Machine-learning estimates, not calculations

ML-r2SCAN+rVV10 gives a P-6m2 ZrTe(10-11)/Pnma TaVO5(100) junction (remark: this method failed a lab check: work of separation) a work of separation of 1.5 J/m².

ML-r2SCAN+rVV10 gives Fm-3m Na2Te(111) on Fm-3m PbS(100) a work of separation of 0.4 J/m².